Calculated results with some random noise added

We ran approximate HSE06 on the Mg-Y pair (Mg$_{\mathrm{Al}}$–Y$_{\mathrm{Al}}$) in alpha-Al$_2$O$_3$ and found that its E$_{bind}$ (positive = bound) for E$_F$ at midgap is -0.08 eV.
We ran approximate HSE06 on the Mn-Si pair (Mn$_{\mathrm{Ga}}$–Si$_{\mathrm{Ga}}$) in wurtzite GaN and found that its E$_{bind}$ (positive = bound) for Mn$_{\mathrm{Ga}}^{+1}$ + Si$_{\mathrm{Ga}}^{+1}$ → (Mn$_{\mathrm{Ga}}$-Si$_{\mathrm{Ga}}$)$^{+2}$ is -0.24 eV.
When the Al-O pair (Al$_{\mathrm{Si}}$–O$_{\mathrm{N}}$) in sinoite (Si$_2$N$_2$O) is calculated with approximate HSE06, the E$_{bind}$ (positive = bound) for Al$_{\mathrm{Si}}^{0}$ + O$_{\mathrm{N}}^{+1}$ → (Al$_{\mathrm{Si}}$-O$_{\mathrm{N}}$)$^{+1}$ is 0.71 eV.
We ran approximate HSE06 on the Y-vacancy pair (Y$_{\mathrm{Hf}}$–V$_{\mathrm{O}}$) in monoclinic HfO$_2$ (P2$_1$/c) and found that its E$_{bind}$ (positive = bound) for E$_F$ at midgap is 0.96 eV.
When the Zr-Zr pair (Zr$_{\mathrm{Al}}$–Zr$_{\mathrm{Al}}$) in wurtzite AlN is calculated with approximate HSE06, the E$_{bind}$ (positive = bound) for Zr$_{\mathrm{Al}}^{+1}$ + Zr$_{\mathrm{Al}}^{+1}$ → (Zr$_{\mathrm{Al}}$-Zr$_{\mathrm{Al}}$)$^{+2}$ is -0.65 eV.
When the N-N pair (N$_{\mathrm{O}}$–N$_{\mathrm{O}}$) in monoclinic ZrO$_2$ is calculated with approximate HSE06, the E$_{bind}$ (positive = bound) for N$_{\mathrm{O}}^{+1}$ + N$_{\mathrm{O}}^{+2}$ → (N$_{\mathrm{O}}$-N$_{\mathrm{O}}$)$^{+3}$ is 3.62 eV.
When the Hf-Zr pair (Hf$_{\mathrm{Si}}$–Zr$_{\mathrm{Si}}$) in α-quartz SiO$_2$ (P3$_2$21) is calculated with approximate HSE06, the E$_{bind}$ (positive = bound) for Hf$_{\mathrm{Si}}^{0}$ + Zr$_{\mathrm{Si}}^{-1}$ → (Hf$_{\mathrm{Si}}$-Zr$_{\mathrm{Si}}$)$^{-1}$ is 0.13 eV.
We ran approximate HSE06 on the Al-Al pair (Al$_{\mathrm{Sn}}$–Al$_{\mathrm{Sn}}$) in rutile SnO$_2$ (P4$_2$/mnm) and found that its E$_{bind}$ (positive = bound) for Al$_{\mathrm{Sn}}^{0}$ + Al$_{\mathrm{Sn}}^{+1}$ → (Al$_{\mathrm{Sn}}$-Al$_{\mathrm{Sn}}$)$^{+1}$ is 0.48 eV.
When P on S's site next to interstitial H in 2H-MoS2 (P63/mmc) is calculated with approximate HSE06, the E$_{bind}$ (positive = bound) for neutral pair from neutral constituents is 2.73 eV.
When the Sb-Cl pair (Sb$_{\mathrm{Si}}$–Cl$_{\mathrm{i}}$) in Si-I is calculated with approximate HSE06 (remark: Sb_Si–Cl_i(+2) is lower with its parts further apart), the E$_{bind}$ (positive = bound) for Sb$_{\mathrm{Si}}^{+1}$ + Cl$_{\mathrm{i}}^{+1}$ → (Sb$_{\mathrm{Si}}$-Cl$_{\mathrm{i}}$)$^{+2}$ is -1.01 eV.
When Cu on Zn's site next to Na on Zn's site in wurtzite ZnO (P63mc) is calculated with approximate HSE06 (remark: a level of Na_Zn may be missing), the E$_{bind}$ (positive = bound) for Cu$_{\mathrm{Zn}}^{+1}$ + Na$_{\mathrm{Zn}}^{-1}$ → (Cu$_{\mathrm{Zn}}$-Na$_{\mathrm{Zn}}$)$^{0}$ is 0.64 eV.
When the C-Zr pair (C$_{\mathrm{O}}$–Zr$_{\mathrm{Ga}}$) in monoclinic Ga$_2$O$_3$ is calculated with approximate HSE06, the E$_{bind}$ (positive = bound) for neutral pair from neutral constituents is -0.04 eV.
When O on P's site next to interstitial H in zinc-blende InP (F-43m) is calculated with approximate HSE06 (remark: O_P–H_i(0) has rearranged away from the named sites), the E$_{bind}$ (positive = bound) for neutral pair from neutral constituents is 1.49 eV.
When the S-H pair (S$_{\mathrm{P}}$–H$_{\mathrm{i}}$) in zinc blende GaP is calculated with approximate HSE06, the E$_{bind}$ (positive = bound) for neutral pair from neutral constituents is 2.42 eV.
We ran approximate HSE06 on La on Hf's site next to N on O's site in HfZrO4 (Pc) (an ordered alloy) (remark: La_Hf–N_O(+4) has rearranged away from the named sites; La_Hf–N_O(+4) may not be converged; the host may rearrange around N_O(+5); N_O(+5) may not be converged) and found that its E$_{bind}$ (positive = bound) for La$_{\mathrm{Hf}}^{-1}$ + N$_{\mathrm{O}}^{+5}$ → (La$_{\mathrm{Hf}}$-N$_{\mathrm{O}}$)$^{+4}$ is 0.92 eV.
When Al on Zn's site next to N on Te's site in ZnTe (F-43m) is calculated with approximate HSE06, the E$_{bind}$ (positive = bound) for neutral pair from neutral constituents is 3.27 eV.